Learned estimates of DFT results for known or invented materials:

Formula; Symmetry; Case; Theory; Work function Φ [eV]
Fe5 Sc3 V1; R-3m; (01-12)-oriented surface; ML-r2SCAN meta-GGA; 3.57